Calculated results with some random noise added

{"formula": "4H-SiC", "case": "nearest-neighbor Cl_{C}–P_{Si} pair", "xc": "approximate DFT-HSE06", "trap level E_t − E_v (0/-1) [eV]": 3.1}